According to an ML model of the study of a defect (r2SCAN+rVV10, against HSE06's band edges), a substitutional Mg impurity at the In site (Mg_In) in ordered In0.875Al0.125Sb [F-43m, #216] (remark: further charges may be stable) has a defect formation enthalpy at mid-gap E_F under the growth conditions most favourable to the defect of 0.32 eV.
According to ML-r2SCAN+rVV10 with HSE06 band edges, face-centered cubic Pd (111) deposited on hexagonal YSF (0001), coincidence cell 2 (remark: this method failed a lab check) has a Φ_Bn of 1.79 eV.
At the ML-r2SCAN with HSE06 band edges level, a Be-on-Ge antisite (Be_Ge) in AsBe2Ge2P3 [C2, #5] (in the growth that favours it most) (remark: further charges may be stable) shows a ΔH_f (E_F = E_VBM + E_g/2) of 0.65 eV.
According to ML-r²SCAN, As10Ge2Ir4Yb [Pmm2, #25] has a bulk modulus of 138 GPa.